Estimated by a model fitted to DFT

Task: estimate the estimated r2SCAN+rVV10 result for ScNiBi (100) [F-43m] on Cu2ZnGeTe4 (001) [I-4].
Answer: work of separation 1.95 J/m²

Task: estimate the estimated r2SCAN+rVV10 result for P42/nmc Nb4O5(100) on R-3m Bi(01-12).
Answer: work of separation 1.91 J/m²

Task: estimate the estimated r2SCAN+rVV10 result for Fm-3m Pt(100) on P-6m2 MoP(0001).
Answer: work of separation 5.89 J/m²

Task: estimate the estimated r2SCAN+rVV10 result for dimolybdenum nitride (100) [I41/amd] on Ni2In3 (10-10) [P-3m1].
Answer: work of separation 2.63 J/m²

Task: estimate the estimated r2SCAN+rVV10 result for titanium aluminide (110) [P4/mmm] on lanthanum indate (100) [Pnma] (remark: this method failed a lab check: work of separation).
Answer: work of separation 2.31 J/m²

Task: estimate the estimated r2SCAN+rVV10 result for trititanium aluminide (10-10) [P63/mmc] on niobium diboride (10-11) [P6/mmm].
Answer: work of separation 4.11 J/m²

Q: What does estimated r2SCAN+rVV10 give for NbGa3 (001) [I4/mmm] on TiRe (111) [Pm-3m]?
A: The work of separation is 4.32 J/m².

Task: estimate the estimated r2SCAN+rVV10 result for indium (101)/yttrium monosilicide (010) (remark: this method has passed no lab check, and failed one on pairs that react).
Answer: work of separation 1.56 J/m²

Q: What does estimated r2SCAN+rVV10 give for niobium monoxide (100) [Pm-3m] on Ca4Bi2O (001) [I4/mmm] (remark: this method failed a lab check: work of separation)?
A: The work of separation is 1.13 J/m².

Task: estimate the estimated r2SCAN+rVV10 result for cadmium bromide (0001) [P63mc] [4H polytype] on magnesium germanium arsenide (110) [I-42d].
Answer: work of separation 0.15 J/m²

Q: What does estimated r2SCAN+rVV10 give for tantalum disilicide (0001) [P6422] on praseodymium oxytelluride (101) [I4/mmm] (remark: this method failed a lab check: work of separation)?
A: The work of separation is 1.11 J/m².

Q: What does estimated r2SCAN+rVV10 give for cobalt (10-10) [P63/mmc] on cobalt distannide (100) [I4/mcm]?
A: The work of separation is 2.54 J/m².

Q: What does estimated r2SCAN+rVV10 give for Fm-3m YH2(111) on Cmcm SnSe(111) (remark: this method failed a lab check: work of separation)?
A: The work of separation is 1.33 J/m².

Task: estimate the estimated r2SCAN+rVV10 result for VNi3 (112) [I4/mmm] on magnesium stannide (111) [Fm-3m] (remark: this method failed a lab check: work of separation).
Answer: work of separation 2.11 J/m²

Task: estimate the estimated r2SCAN+rVV10 result for copper cadmium germanium selenide (001) [I-42m] on bismuth oxychloride (001) [P4/nmm].
Answer: work of separation 0.37 J/m²

Q: What does estimated r2SCAN+rVV10 give for carbon (0001) [P63/mmc] on platinum (111) [Fm-3m]?
A: The work of separation is 0.66 J/m².

Task: estimate the estimated r2SCAN+rVV10 result for beryllium (0001)/hafnium disilicide (111) (remark: this method has passed no lab check, and failed one on pairs that react).
Answer: work of separation 2.23 J/m²

Task: estimate the estimated r2SCAN+rVV10 result for R-3c Ni3C(11-23) on P63/mmc Be(10-10).
Answer: work of separation 4.18 J/m²

Q: What does estimated r2SCAN+rVV10 give for Pnma PdGe(101) on F-43m BeS(111)A (remark: this method failed a lab check: work of separation)?
A: The work of separation is 0.9 J/m².

Q: What does estimated r2SCAN+rVV10 give for titanium (10-10) [P63/mmc] on dinickel germanide (100) [Pnma]?
A: The work of separation is 4.08 J/m².

Task: estimate the estimated r2SCAN+rVV10 result for LaCuO3 (10-14) [R-3c] on magnesium germanide (110) [Fm-3m] (remark: this method failed a lab check: work of separation).
Answer: work of separation 2.61 J/m²

Q: What does estimated r2SCAN+rVV10 give for LaMg3 (100) [Fm-3m] on iridium (100) [Fm-3m]?
A: The work of separation is 4.28 J/m².

Task: estimate the estimated r2SCAN+rVV10 result for Ce(111) on MgSiN2(100) (β-NaFeO2 structure) (remark: this method failed its lab check).
Answer: work of separation 2.26 J/m²

Q: What does estimated r2SCAN+rVV10 give for yttrium fluorosulfide (0001) [P63/mmc] on lanthanum oxide (0001) [P-3m1]?
A: The work of separation is 1.34 J/m².

Task: estimate the estimated r2SCAN+rVV10 result for barium titanate (110) [P4mm] on lanthanum fluoride selenide (0001) [P63/mmc].
Answer: work of separation 1.07 J/m²

Task: estimate the estimated r2SCAN+rVV10 result for nickel monosilicide (011) [Pnma] on hafnium oxide (100) [Pca21] (remark: this method failed a lab check: work of separation).
Answer: work of separation 1.53 J/m²

Q: What does estimated r2SCAN+rVV10 give for Cmcm YGe(001) on Cmc21 Cs2S3(110) (remark: this method failed a lab check: work of separation)?
A: The work of separation is 0.94 J/m².

Task: estimate the estimated r2SCAN+rVV10 result for P-3m1 Er2O2Se(0001) on I4/mmm Ca4P2O(110).
Answer: work of separation 0.64 J/m²

Task: estimate the estimated r2SCAN+rVV10 result for nickel (111) [Fm-3m] on tetrairon nitride (111) [Pm-3m].
Answer: work of separation 4.71 J/m²

Q: What does estimated r2SCAN+rVV10 give for neodymium monoselenide (100) [Fm-3m] on osmium diantimonide (110) [Pnnm] (remark: this method failed a lab check: work of separation)?
A: The work of separation is 1.29 J/m².

Task: estimate the estimated r2SCAN+rVV10 result for CaZnF4 (001) [I41/a] on SmSF (001) [P4/nmm].
Answer: work of separation 1.15 J/m²

Q: What does estimated r2SCAN+rVV10 give for protactinium (110) [I4/mmm] on pentamolybdenum trisilicide (101) [I4/mcm]?
A: The work of separation is 4.33 J/m².